Machine-learning estimates, not calculations

Si, native silicon interstitial paired with interstitial vanadium; ML-estimated HSE (remark: shallow levels aren't counted); transition level above valence band (0/-1) 1.1 eV
4H-SiC, molybdenum–vacancy pair moving on the carbon sublattice, triply positive; surrogate r²SCAN; migration barrier 5.2 eV
m-ZrO2, substitutional gallium on the zirconium site paired with interstitial nitrogen; ML-predicted HSE; binding energy (positive if they attract) (between neutral defects) 2.81 eV
o-HfO2 (Pca21), substitutional lutetium on the hafnium site paired with interstitial chromium; ML-HSE; binding energy (positive if they attract) (Lu_Hf(-1) + Cr_i(-2) → Lu_Hf–Cr_i(-3)) -0.02 eV
α-Al2O3, substitutional indium on the aluminum site paired with interstitial vanadium; ML-predicted HSE (remark: shallow levels aren't counted); transition level above valence band (-1/-2) 7.84 eV
α-quartz SiO2 (P3221), substitutional lithium on the silicon site paired with substitutional lutetium on the silicon site; ML-estimated HSE; binding energy (positive if they attract) (Fermi level at the conduction band's bottom) -1.78 eV
GaN, substitutional yttrium on the gallium site paired with substitutional zinc on the gallium site; estimated HSE; binding energy (positive if they attract) (Y_Ga(0) + Zn_Ga(-1) → Y_Ga–Zn_Ga(-1)) 0.05 eV